Calculated results with some random noise added

WSe2 in P63/mmc, C atom at an interstitial site, q = 0, bulk 2H; approximate r2SCAN; activation energy for migration (within the (0 0 1) plane) 1.68 eV
silicon, C-on-Si substitution adjacent to the Sb-on-Si substitution; approximate HSE06; binding energy (positive if they attract) (C_Si(0) + Sb_Si(+1) + e⁻ → C_Si–Sb_Si(0)) 0.1 eV
monoclinic ZrO2, -3 state of Ta_Zr with a neighbouring V_Zr; approximate r2SCAN; activation energy for migration (along [0 0 1]) 3.23 eV
monoclinic HfO2, 1NN complex of Sc at a site normally held by Hf with an interstitial Li atom; approximate HSE06; neutral binding energy 5.45 eV
alpha-GaN, Ca substituting for Ga beside C in place of one N atom; approximate HSE06 (remark: C_N–Ca_Ga(+4) may not be converged; the host may rearrange around C_N(+3)); charge-conserving binding energy for C_N(+3) + Ca_Ga(+1) → C_N–Ca_Ga(+4) 3.35 eV
zircon, ZrSiO4, F on O's site next to a vacancy of Si; approximate HSE06 (remark: F_O–v_Si can rearrange into a lower defect; v_Si(0) can rearrange into a lower defect; the host may rearrange around v_Si(0); v_Si can rearrange into a lower defect); binding energy of the neutral pair 6.2 eV
crystalline InGaZnO4, with Ga and Zn ordered in rows, complex of Sn at a site normally held by In and an empty Ga lattice site at nearest-neighbour separation; approximate HSE06 (remark: v_Ga(-2) can rearrange into a lower defect; v_Ga can rearrange into a lower defect); binding energy (attraction positive) for Sn_In(+1) + v_Ga(-2) → Sn_In–v_Ga(-1) 0.81 eV
alpha-quartz SiO2 in P3221, nearest-neighbor pair of a C_O substitution and C replacing an O atom; approximate HSE06 (remark: the host may rearrange around C_O–C_O(+2)); transition level above valence band (+2/0) 2.2 eV
germanium, nearest-neighbour configuration of the Ga-on-Ge substitution and an interstitial F atom; approximate HSE06; defect-pair binding energy for Ga_Ge(-1) + F_i(+1) → Ga_Ge–F_i(0) 0.72 eV
BN in F-43m, S-on-N substitution immediately neighbouring a vacancy left by a missing B atom; approximate HSE06 (remark: S_N–v_B(0) has rearranged away from the named sites); +1/0 charge-state transition energy above the VBM 1 eV
orthorhombic Si2N2O, P(i) [+1]; approximate r2SCAN; long-range migration barrier (along [0 0 1]) 0.98 eV
Hf0.5Zr0.5O2 in hafnia's polar orthorhombic form, with Hf and Zr in alternate (001) planes, Ta_Hf-Y_Zr pair; approximate HSE06; 0/-1 transition level relative to the CBM (downward) 0.57 eV
bixbyite Y2O3, Hf on Y's site next to interstitial O; approximate HSE06; binding energy (positive if they attract) (Hf_Y(0) + O_i(-2) → Hf_Y–O_i(-2)) 0.12 eV
quartz-type GeO2, hydrogen interstitial next to an extra, interstitial hydrogen atom; approximate HSE06; charge-conserving binding energy for H_i(+1) + H_i(+1) → H_i–H_i(+2) -1.08 eV
hafnon, HfSiO4, Al_Si-Si_Hf complex; approximate HSE06 (remark: Al_Si–Si_Hf can rearrange into a lower defect); binding energy (positive if they attract) (Al_Si(-1) + Si_Hf(-2) → Al_Si–Si_Hf(-3)) -0.28 eV
B4 ZnO, Li interstitial immediately neighbouring substitutional Li on the Zn site; approximate HSE06 (remark: Li_Zn probably holds its hole too weakly here); binding energy (attraction positive) for Li_Zn(-1) + Li_i(+1) → Li_Zn–Li_i(0) 0.58 eV
alpha-Al2O3 in R-3c, Cl_O-O_i complex; approximate HSE06; pair binding energy (Cl_O(+1) + O_i(-2) → Cl_O–O_i(-1)) 1.55 eV
4H-SiC in P63mc, Al on Si's site next to B on C's site; approximate HSE06; transition level above valence band (-1/-2) 1.98 eV
bulk 2H-MoS2, single Cl atom replacing S with Re at a site normally held by Mo as its nearest neighbour; approximate HSE06; +2/+1 level, VBM-referenced 0.08 eV
TiO2, S interstitial in the +2 charge state, anatase; approximate HSE06; migration barrier (in all three dimensions) 1.83 eV
cubic AlAs, 1NN complex of Te at a site normally held by As with the Te-on-As substitution; approximate HSE06; association energy for Te_As(+1) + Te_As(+1) → Te_As–Te_As(+2) -0.1 eV
SiGe in F-43m, interstitial Au diffusion, ordered zinc-blende, charge -1; approximate r2SCAN; rate-limiting migration barrier (in all three dimensions) 0.75 eV
β-Ga2O3, -1 state of N_O + V_O complex; approximate r2SCAN; long-range migration barrier (along [0 1 0]) 3.48 eV
zinc-blende ZnSe in F-43m, Li in place of one Zn atom paired with a vacancy on the Zn site; approximate HSE06 (remark: Li_Zn–v_Zn can rearrange into a lower defect); -1/-2 thermodynamic level (from VBM) 1.38 eV
wurtzite AlN, Ca on Al's site next to Ca on Al's site; approximate HSE06; binding energy evaluated at the conduction band's bottom -0.73 eV
zinc-blende ZnS, interstitial Cl atoms carrying total charge +1; approximate r2SCAN; migration barrier (in all three dimensions) 0.99 eV
bixbyite Sc2O3, first-neighbour pair formed by Zr on the Sc sublattice and an interstitial H atom; approximate HSE06; binding energy (positive if they attract) (Zr_Sc(+1) + H_i(+1) → Zr_Sc–H_i(+2)) -0.33 eV
β-Si3N4 in P63/m, interstitial H next to interstitial O; approximate HSE06; complex binding energy, H_i(+1) + O_i(0) → H_i–O_i(+1) 0.45 eV
zinc-blende GaAs, nearest-neighbour configuration of B at a site normally held by Ga and the In-on-Ga substitution; approximate HSE06; binding energy (positive if they attract) (B_Ga(0) + In_Ga(0) → B_Ga–In_Ga(0)) 0.03 eV
diamond (C), Mg on C's site next to interstitial H; approximate HSE06; binding energy in the neutral charge state 3.62 eV
A-La2O3, nearest-neighbor pair of an oxygen vacancy and zirconium substituting for lanthanum; approximate HSE06; ε(+2/+1) referenced to the valence band edge 3.93 eV
zinc-blende CdTe in F-43m, first-neighbour pair formed by substitutional In on the Cd site and a single P atom replacing Te; approximate HSE06; neutral-state association energy 2.08 eV